Surrogate-model predictions

| compound | symmetry | case | theory | remark | result |
|---|---|---|---|---|---|
| sinoite (Si₂N₂O) | - | defect pair of N-site As and Si-site Ca | surrogate HSE06 | - | binding energy (positive if they attract) (between neutral defects) 2.61 eV |
| monoclinic ZrO₂ | - | defect pair of Zr-site Mg and O-site P | ML-HSE06 | shallow levels aren't counted | transition level above valence band (+7/+5) 0.64 eV |
| monoclinic HfO₂ | P2₁/c | defect pair of O-site Te and an interstitial N atom | estimated HSE06 | - | binding energy (positive if they attract) (Te_O(0) + N_i(-3) → Te_O–N_i(-3)) 0.59 eV |
| InGaZnO₄ | P2/m | defect pair of antisite Ga on the O sublattice and an interstitial Fe atom, ordered alloy phase | ML-predicted HSE06 | shallow levels aren't counted | transition level above valence band (+3/+2) 1.45 eV |
| TiN | - | V_N-mediated Cr_N diffusion | ML-predicted r²SCAN | - | migration barrier 3.56 eV |
| GaP | F-43m | Na migration by the interstitial mechanism, zinc-blende, charge +1 | ML-estimated r²SCAN | - | migration barrier 1 eV |
| h-BN | P6₃/mmc | defect pair of antisite N on the B sublattice and an interstitial Cr atom | ML-HSE06 | - | binding energy (positive if they attract) (N_B(+1) + Cr_i(+1) → N_B–Cr_i(+2)) 1.15 eV |
| 4H-SiC | P63mc | Pd on Si's site next to interstitial Cl | ML-predicted HSE06 | - | binding energy (positive if they attract) (between neutral defects) 3.34 eV |
| Si | - | defect pair of a substitutional O impurity and an interstitial Cu atom | surrogate HSE06 | - | binding energy (positive if they attract) (O_Si(0) + Cu_i(0) → O_Si–Cu_i(0)) 1.51 eV |
| zinc-blende GaAs | F-43m | Be on Ga's site next to interstitial H | estimated HSE06 | shallow levels aren't counted | transition level above valence band (0/-2) 1.34 eV |
| AlN | - | defect pair of N-site Cl and N-site Te | ML-HSE06 | shallow levels aren't counted | transition level above valence band (+3/+1) 4.19 eV |
| AlAs | - | defect pair of As-site C and Al-site Hf | estimated HSE06 | - | binding energy (positive if they attract) (C_As(-1) + Hf_Al(+1) → C_As–Hf_Al(0)) 0.61 eV |
| GaN | - | defect pair of Ga-site Zn and an interstitial vanadium atom | ML-HSE06 | - | binding energy (positive if they attract) (Fermi level at the valence band's top) 1.77 eV |
| zinc blende SiGe | - | defect pair of Si-site As and Ge-site vanadium, ordered alloy phase | surrogate HSE06 | - | binding energy (positive if they attract) (As_Si(+1) + vanadium_Ge(+1) → As_Si–vanadium_Ge(+2)) -0.04 eV |
| GaSb | - | defect pair of Ga-site Al and Sb-site O | ML-predicted HSE06 | - | binding energy (positive if they attract) (between neutral defects) 0.48 eV |
| corundum (Al₂O₃) | - | defect pair of Al-site Be and Al-site Ge | estimated HSE06 | - | binding energy (positive if they attract) (Be_Al(-1) + Ge_Al(+1) → Be_Al–Ge_Al(0)) 0.72 eV |
| ZnTe | - | defect pair of Zn-site In and Zn-site Mg | ML-predicted HSE06 | - | binding energy (positive if they attract) (In_Zn(+1) + Mg_Zn(0) → In_Zn–Mg_Zn(+1)) 0.07 eV |
| ZnO | - | defect pair of Zn-site Sb and Zn-site Ta | estimated HSE06 | shallow levels aren't counted | transition level above valence band (+5/+4) 0.69 eV |
| c-In₂O₃ | - | defect pair of In-site Ca and In-site Zn | ML-predicted HSE06 | - | binding energy (positive if they attract) (Ca_In(-1) + Zn_In(0) → Ca_In–Zn_In(-1)) 0.36 eV |
| 2H-MoS₂ | - | defect pair of Mo-site Al and an interstitial N atom | ML-estimated HSE06 | - | binding energy (positive if they attract) (Al_Mo(-1) + N_i(+1) → Al_Mo–N_i(0)) 1.33 eV |
| HfZrO₄ | Pc | defect pair of O-site As and Zr-site Re, ordered alloy phase | ML-HSE06 | shallow levels aren't counted | transition level above valence band (+2/+1) 2.88 eV |
| tetragonal SrTiO3 | I4/mcm | Sn on Sr's site next to interstitial N | ML-HSE06 | - | binding energy (positive if they attract) (Sn_Sr(+2) + N_i(-1) → Sn_Sr–N_i(+1)) 0.71 eV |
| anatase TiO₂ | - | defect pair of Ti-site Be and Ti-site Ga | surrogate HSE06 | - | binding energy (positive if they attract) (Be_Ti(0) + Ga_Ti(-1) → Be_Ti–Ga_Ti(-1)) 0.49 eV |
| rhombohedral perovskite LaAlO₃ | - | defect pair of O-site Cl and La-site Sn | ML-predicted HSE06 | shallow levels aren't counted | transition level below conduction band (+2/0) 1.59 eV |
| Sc2O3 | Ia-3 | Ta migration by the interstitial mechanism, bixbyite, charge +1 | estimated r²SCAN | - | migration barrier 2.13 eV |
| β-Ga₂O₃ | - | migration of the Co interstitial, q=+2 | ML-estimated r²SCAN | - | migration barrier 0.27 eV |
| HfSiO4 | I41/amd | Sn on Hf's site next to Ti on Hf's site | ML-HSE06 | - | binding energy (positive if they attract) (Sn_Hf(0) + Ti_Hf(-1) → Sn_Hf–Ti_Hf(-1)) 0.01 eV |
| wurtzite BeO | P63mc | interstitial Ni next to interstitial vanadium (V, which isn't a vacancy) | ML-estimated HSE06 | - | binding energy (positive if they attract) (Ni_i(0) + vanadium_i(+1) → Ni_i–vanadium_i(+1)) 1 eV |
| α-quartz SiO₂ | P3₂21 | defect pair of Si-site K and an interstitial C atom | estimated HSE06 | - | binding energy (positive if they attract) (K_Si(-3) + C_i(0) → K_Si–C_i(-3)) 1.37 eV |
| alpha-quartz GeO₂ | - | defect pair of an O monovacancy and an interstitial C atom | ML-estimated HSE06 | - | binding energy (positive if they attract) (v_O(0) + C_i(-2) → v_O–C_i(-2)) 1.76 eV |
| rutile SnO₂ | - | defect pair of O-site Ga and Sn-site Li | ML-estimated HSE06 | - | binding energy (positive if they attract) (Ga_O(+3) + Li_Sn(-1) → Ga_O–Li_Sn(+2)) 6.1 eV |
| cubic diamond (C) | - | defect pair of a substitutional Mg impurity and a substitutional Nb impurity | estimated HSE06 | - | binding energy (positive if they attract) (Mg_C(0) + Nb_C(+1) → Mg_C–Nb_C(+1)) 4.93 eV |